Estimated by a model fitted to DFT

| Compound | Space group | System | Method | Remark | Result |
|---|---|---|---|---|---|
| wurtzite GaN | P63mc | Sc on Ga's site next to interstitial Cu | surrogate DFT-HSE06 | shallow levels aren't counted | charge-state transition level (1-/1+) referenced to the VBM 3.08 eV |
| sapphire (Al2O3) | - | zirconium incorporated on the aluminum sublattice next to lithium incorporated on the aluminum sublattice | estimated DFT-HSE06 | - | complex binding energy (Li_Al⁰ + Zr_Al¹⁺ ⇌ (Li_Al–Zr_Al)¹⁺, energy released on pairing) 0.61 eV |
| HfZrO4 | Pc | phosphorus incorporated on the oxygen sublattice next to boron incorporated on the hafnium sublattice, compositionally ordered alloy | ML-DFT-HSE06 | - | complex binding energy (B_Hf¹⁻ + P_O¹⁻ ⇌ (B_Hf–P_O)²⁻, energy released on pairing) 1.32 eV |
| baddeleyite-type HfO2 | - | interstitial vanadium next to a vacant oxygen site | estimated DFT-HSE06 | - | complex binding energy (Va_O²⁺ + vanadium_i²⁺ ⇌ (Va_O–vanadium_i)⁴⁺, energy released on pairing) -0.53 eV |
| MgO | - | diffusion of magnesium-site germanium via magnesium vacancies, charge state 0 | ML-estimated DFT-r2SCAN | - | migration barrier 2.56 eV |
| 4H-SiC | - | interstitial nickel next to aluminum incorporated on the silicon sublattice | surrogate DFT-HSE06 | shallow levels aren't counted | charge-state transition level (0/1+) referenced to the VBM 0.65 eV |
| beta-Ga2O3 | C2/m | As on O's site next to Ge on Ga's site | ML-estimated DFT-HSE06 | - | complex binding energy (As_O⁵⁺ + Ge_Ga¹⁺ ⇌ (As_O–Ge_Ga)⁶⁺, energy released on pairing) -1.54 eV |
| c-BN | - | interstitial potassium next to calcium incorporated on the boron sublattice | ML-estimated DFT-HSE06 | shallow levels aren't counted | charge-state transition level (0/1+) referenced to the VBM 0.69 eV |
| bixbyite In2O3 | Ia-3 | calcium incorporated on the indium sublattice next to carbon incorporated on the oxygen sublattice | ML-DFT-HSE06 | - | complex binding energy (C_O²⁺ + Ca_In¹⁻ ⇌ (C_O–Ca_In)¹⁺, energy released on pairing) 1.18 eV |
| tetragonal ZrO2 | P42/nmc | interstitial hafnium diffusion, charge state +4 | surrogate DFT-r2SCAN | - | migration barrier 2.72 eV |
| α-quartz SiO2 | P3221 | Ga on Si's site next to interstitial N | ML-estimated DFT-HSE06 | - | complex binding energy (Ga_Si¹⁻ + N_i¹⁻ ⇌ (Ga_Si–N_i)²⁻, energy released on pairing) -1.19 eV |
| GeO2 | P42/mnm | Co migration by the interstitial mechanism, rutile, charge +1 | estimated DFT-HSE06 | - | migration barrier 0.55 eV |
| AlN | - | interstitial phosphorus diffusion, charge state +3 | ML-estimated DFT-r2SCAN | - | migration barrier 1.5 eV |
| cubic diamond (C) | - | lattice vacancy next to a substitutional germanium dopant | ML-predicted DFT-HSE06 | - | complex binding energy (neutral pair from neutral constituents, energy released on pairing) 6.32 eV |
| rhombohedral perovskite LaAlO3 | - | interstitial copper next to magnesium incorporated on the aluminum sublattice | ML-DFT-HSE06 | - | complex binding energy (Mg_Al¹⁻ + Cu_i³⁺ ⇌ (Mg_Al–Cu_i)²⁺, energy released on pairing) 0.77 eV |